A fitted model's guesses for known or invented materials

Calculations on the CoGaVO₄ (310) surface (No. 87) (from the bulk band edges) with ML-HSE06 yield an E_vac − E_VBM of 6.0 eV.

Calculations on cubic VN(100)/rhombohedral RbTmO₂(0001) with ML-r2SCAN+rVV10 with HSE06 band edges (remark: this method failed a lab check; 4f levels left out) yield an electron Schottky barrier of 4.4 eV.

With ML-r2SCAN+rVV10, we obtain for a film of trigonal BeF₂(10-10) on zircon-type CaCrO₄(100) (remark: this method failed a lab check) a work per unit area to separate the interface into two free surfaces of 1.1 J m⁻².

Calculations on LuGe₃Bi₃As₂O₁₅ (No. 148) with ML-r²SCAN yield a heat of formation of -1.7 eV atom⁻¹.

With ML-r2SCAN+U, we obtain for the Ti₂B₂O₇ (211) surface (No. 227) an E_vac − E_VBM of 7.4 eV.

Calculations on La₂SbF₃ (No. 12) with ML-r²SCAN yield a heat of formation of -3.4 eV atom⁻¹.

With ML-HSE06, we obtain for Hf₅H₆C₅S₂N₂O₆ (No. 33) an estimated band gap of 3.1 eV.

Calculations on MgIn₄Cu₆Se₈S₄ (No. 25) with ML-r²SCAN yield an ω_p of 2.1 eV.